Rough figures, taken from calculations and perturbed at random

approximate hybrid DFT (HSE06) predicts that Y replacing Zr adjacent to Mg replacing Zr (Y_Zr–Mg_Zr) in monoclinic zirconium(IV) oxide (remark: the host may rearrange around Mg_Zr–Y_Zr(+1)) has a transition level above valence band (+1/0) of 0.4 eV.
approximate hybrid DFT (HSE06) gives Sn migration by the interstitial mechanism in InGaZnO4 (P2/m) (ordered crystalline, charge +2) (remark: r2SCAN's barrier changed by -0.48 eV from the smaller supercell to the larger, so it may not be converged in the cell's size; In r2SCAN a form with the displaced host atom further from the guest, or the host further rearranged, lies up to 0.3 eV below the lowest compact form) a migration barrier (along [0 1 0]) of 1.83 eV.
approximate hybrid DFT (HSE06) gives W replacing Hf (W_Hf) in hafnium zirconate (Pc) (alloy in an ordered configuration) (remark: some electrons of W_Hf(-4) may be the host's own; some electrons of W_Hf(-6) may be the host's own; W_Hf(-6) may not be converged; the host may rearrange around W_Hf(-6)) a transition level above valence band (-4/-6) of 5.44 eV.
approximate DFT (r2SCAN) gives Ag diffusing interstitially in rutile tin(IV) oxide (q=+1) a migration barrier (along [0 0 1]) of 0.04 eV.
approximate hybrid DFT (HSE06) predicts that Zr replacing La adjacent to Ge replacing La (Zr_La–Ge_La) in hexagonal lanthanum sesquioxide (P3̄m1) (remark: Ge_La–Zr_La(0) has rearranged away from the named sites; the host may rearrange around Ge_La–Zr_La(0)) has a binding energy (positive if they attract) (Ge_La(-1) + Zr_La(+1) → Ge_La–Zr_La(0)) of 0.87 eV.
approximate hybrid DFT (HSE06) gives Mg replacing Al adjacent to Be replacing Al (Mg_Al–Be_Al) in w-aluminium nitride a binding energy (positive if they attract) (Be_Al(0) + Mg_Al(0) → Be_Al–Mg_Al(0)) of -0.05 eV.
approximate hybrid DFT (HSE06) gives interstitial N adjacent to an interstitial H atom (Nᵢ–Hᵢ) in wurtzite gallium mononitride (P6₃mc) a transition level above valence band (+2/+1) of 0.14 eV.
approximate hybrid DFT (HSE06) gives a lattice vacancy adjacent to a substitutional B impurity (v_Ge–B_Ge) in diamond-cubic germanium a transition level above valence band (-2/-3) of 0.84 eV.
approximate DFT (r2SCAN) gives Cu diffusing interstitially in rutile germanium(IV) oxide (q=+1) a migration barrier (along [0 0 1]) of 0.07 eV.
approximate hybrid DFT (HSE06) predicts that v_Hf-mediated Ta_Hf diffusion in monoclinic hafnium(IV) oxide (q=-3) has a migration barrier (along [0 0 1]) of 3.63 eV.
approximate hybrid DFT (HSE06) predicts that interstitial O adjacent to interstitial O (Oᵢ–Oᵢ) in corundum (aluminum(III) oxide) has a transition level above valence band (+2/+1) of 1.18 eV.
approximate hybrid DFT (HSE06) gives C replacing N adjacent to a B-on-N antisite defect (C_N–B_N) in hexagonal boron nitride (remark: B_N–C_N(+3) may not be converged; B_N(+1) may not be converged) a binding energy (positive if they attract) (B_N(+1) + C_N(+1) + h⁺ → B_N–C_N(+3)) of 2.26 eV.
approximate hybrid DFT (HSE06) predicts that Mg replacing Si adjacent to Mg replacing Si (Mg_Si–Mg_Si) in alpha-quartz silicon(IV) oxide (P3₂21) (remark: Mg_Si–Mg_Si(-3) may not be converged; Mg_Si–Mg_Si can rearrange into a lower defect) has a transition level below conduction band (-2/-3) of 2.46 eV.
approximate hybrid DFT (HSE06) predicts that an interstitial N atom adjacent to N replacing C (Nᵢ–N_C) in 4H-carborundum (P6₃mc) (remark: N_i can rearrange into a lower defect) has a binding energy (positive if they attract) (between neutral defects) of 2.76 eV.
approximate hybrid DFT (HSE06) gives C on Si's site next to C on Si's site in diamond cubic Si (Fd-3m) a binding energy (positive if they attract) (between neutral defects) of -1.56 eV.
approximate hybrid DFT (HSE06) gives an interstitial H atom adjacent to a F vacancy defect (Hᵢ–v_F) in cubic calcium difluoride (remark: the atom fills the vacancy) a transition level above valence band (+2/0) of 4.66 eV.